Crystal & Symmetry & Theory & Valence-band spin-splitting coefficient α [eV Å] \\
\hline
SrBiO(AlO$_3$) & P2$_1$/c, no. 14 & ML-r²SCAN with spin–orbit coupling & 0.0000 \\
Li$_2$Sc(CO$_3$)(PO$_4$) & P2$_1$/m, no. 11 & ML-r²SCAN with spin–orbit coupling & 0.0000 \\
CsAgCdI4 & P-1 & ML-r²SCAN with spin–orbit coupling & 0.0000 \\
TlPbTeCl$_6$ & P$\bar{3}$1c, no. 163 & ML-r²SCAN with spin–orbit coupling & 0.0000 \\
Rb$_2$CaI$_3$Cl & Immm, no. 71 & ML-r²SCAN with spin–orbit coupling & 0.0000 \\
C$_8$H$_{20}$F$_4$O$_4$Te & P2$_1$, no. 4 & ML-r²SCAN with spin–orbit coupling & 0.0806 \\
Sr$_2$YGaTe$_5$ & Cmc2$_1$, no. 36 & ML-r²SCAN with spin–orbit coupling & 0.1855 \\
RbMnAuSe$_2$ & P1, no. 1 & ML-r²SCAN with spin–orbit coupling & 0.1497 \\
LiDyHgF6 & P-31c & ML-r²SCAN with spin–orbit coupling & 0.0000 \\
lithium nickel silicate & P2$_1$/c, no. 14 & ML-r²SCAN with spin–orbit coupling & 0.0000 \\
TlPdPS$_4$ & I4/mcm, no. 140 & ML-r²SCAN with spin–orbit coupling & 0.0000 \\
Lu$_3$AuO$_6$ & P2/m, no. 10 & ML-r²SCAN with spin–orbit coupling & 0.0000 \\
Rb$_3$Cd$_2$H$_3$F$_4$ & Immm, no. 71 & ML-r²SCAN with spin–orbit coupling & 0.0000 \\
P$_2$H & C2/m, no. 12 & ML-r²SCAN with spin–orbit coupling & 0.0000 \\
Ta3S7Cl & Cmmm & ML-r²SCAN with spin–orbit coupling & 0.0000 \\
Mg$_2$NbN$_3$ & Immm, no. 71 & ML-r²SCAN with spin–orbit coupling & 0.0000 \\